Ru₅MoSc₄ (P4/mmm, tetragonal)
functional: ML-DFT-HSE06
estimated energy gap: 0.00 eV

hexagonal ZnS (0001)A [4H polytype] with a tetragonal TiAl (101) overlayer
functional: ML-r²SCAN+rVV10 with HSE06 band edges
remark: this method failed a lab check
Schottky barrier height for electrons: 1.45 eV

MgPO₄(001) surface (C2/m, monoclinic)
functional: an ML model of the study of adsorption in HSE06+D4 (starting from r²SCAN's structures)
adsorption energy of sulfur from HSE06 with the D4 dispersion correction: 1.08 eV

Pt₄Pd₂Nb (P3̄1m, trigonal)
functional: ML-r²SCAN+rVV10
ΔE_f: -0.43 eV atom⁻¹

Hf9Mo4V (P21/c)
functional: ML-DFT-r2SCAN
remark: without LO-TO splitting
maximum zone-center phonon frequency (no LO-TO splitting): 245 cm-1

Ga₂Zn₂V₅ (C2/m, monoclinic)
functional: ML-DFT-r2SCAN
modulus of rigidity: 64 GPa

Co₁₂Zr₂As₇ (P6̄, hexagonal)
functional: ML-DFT-PBEsol
room-temperature resistivity: 159 μΩ-cm

AuNa₂Rb₃Sb₂ (P6₃/mmc, hexagonal)
functional: ML-r²SCAN+rVV10
electron band mass: 0.235 m0

MnNbTi₂ (Cmc2₁, orthorhombic)
functional: ML-DFT-r2SCAN
modulus of rigidity: 48.1 GPa

In₃Nb₅₂Se₄₀Sn₅ glass
functional: ML-r²SCAN+rVV10
remark: a learned potential made the glass
Young's modulus: 76 GPa

Li2NiSb (F-43m), (110) surface
functional: ML-DFT-r2SCAN
energy of oxygen adsorption with the regularized-restored SCAN (r²SCAN) functional: -1.00 eV

Bi4SiSe7 (P-3m1), Se and Bi on each other's sites, charge: 0
functional: ML-DFT-r2SCAN
formation energy of a close antisite pair: 1.93 eV